Estimates for ideal, clean interfaces

1. bcc niobium(100)/tetragonal thallium indium diselenide (110) interface: estimated r2SCAN+rVV10 (remark: this method failed a lab check: work of separation) work of separation W_sep 2.73 J m-2
2. fcc aluminum(100)/fcc palladium(110) interface: estimated r2SCAN+rVV10 work of separation W_sep 4.6 J m-2
3. interface between indium(101) and Sn-terminated zirconium tin carbide (0001) (211 MAX structure): estimated r2SCAN+rVV10 (remark: this method has passed no lab check, and failed one on pairs that react) work of separation W_sep 1.42 J m-2
4. antifluorite lithium oxide (111)/chalcopyrite CuBS2(110) interface: estimated r2SCAN+rVV10 work of separation W_sep 0.32 J m-2
5. WC-type zirconium monotelluride (10-11)/cubic lanthanum(110) interface: estimated r2SCAN+rVV10 work of separation W_sep 2.23 J m-2
6. cubic rhodium silicide (111)/tetragonal Mn2Au(001) interface: estimated r2SCAN+rVV10 work of separation W_sep 3.63 J m-2
7. orthorhombic AlInN2(010) [wurtzite (10-10)]/hexagonal aluminum nitride (11-20) interface: estimated r2SCAN+rVV10 work of separation W_sep 1.76 J m-2
8. Pm-3m LuMg(100) on P63mc InN(10-10): estimated r2SCAN+rVV10 (remark: this method failed a lab check: work of separation) work of separation W_sep 4.1 J m-2
9. Im-3m Ta(110) on R32 Ni3S2(01-12): estimated r2SCAN+rVV10 work of separation W_sep 3.82 J m-2
10. marcasite-type osmium diantimonide (110)/PbFCl-type barium hydride chloride (001) interface: estimated r2SCAN+rVV10 work of separation W_sep 0.33 J m-2
11. cubic iron(110)/tetragonal MnPd(001) interface: estimated r2SCAN+rVV10 work of separation W_sep 4.61 J m-2
12. cubic barium selenide (100)/wurtz-stannite AgCd2GaS4(100) interface: estimated r2SCAN+rVV10 work of separation W_sep 0.92 J m-2
13. NaTl-type LiGa(111)/hexagonal vanadium aluminum carbide (0001) interface: estimated r2SCAN+rVV10 work of separation W_sep 2.85 J m-2
14. tetragonal tellurium dioxide (101)/β-TeO3(10-11) interface: estimated r2SCAN+rVV10 work of separation W_sep 1.12 J m-2
15. tetragonal iron palladium (001)/tetragonal NaMgAs(101) interface: estimated r2SCAN+rVV10 (remark: this method failed a lab check: work of separation) work of separation W_sep 1.61 J m-2
16. cubic cesium hexachloroplatinate (111)/orthorhombic silver thiophosphate (100) interface: estimated r2SCAN+rVV10 work of separation W_sep 0.28 J m-2
17. cubic lead selenide (110)/cubic potassium oxide (110) interface: estimated r2SCAN+rVV10 work of separation W_sep 1.23 J m-2
18. Fm-3m LiI(111) on Pnma BaCu2Se2(101): estimated r2SCAN+rVV10 work of separation W_sep 0.85 J m-2
19. P63/mmc AlTi4N3(0001) on P-3m1 Ta2C(0001): estimated r2SCAN+rVV10 work of separation W_sep 5.86 J m-2
20. cubic rhodium silicide (111)/cubic gallium nitride (111)A interface: estimated r2SCAN+rVV10 (remark: this method failed a lab check: work of separation) work of separation W_sep 4.44 J m-2
21. I4/mcm Zr2Si(101) on Fm-3m Ag(111): estimated r2SCAN+rVV10 work of separation W_sep 2.26 J m-2
22. interface between aluminum(001) and tantalum pentoxide (110) (B-type pentoxide structure): estimated r2SCAN+rVV10 (remark: this method failed a lab check: a work of adhesion's change between two substrates) work of separation W_sep 1.09 J m-2
23. orthorhombic Si2CN4(100)/cubic carbon(110) interface: estimated r2SCAN+rVV10 work of separation W_sep 2.07 J m-2
24. L12 NbIr3(111)/fcc aluminum(111) interface: estimated r2SCAN+rVV10 work of separation W_sep 5.14 J m-2